Predictions of a model fitted to DFT.

formula  symmetry  functional  widest phonon gap [cm-1]
FeBaGeF  Pbcn  ML-r2SCAN meta-GGA  5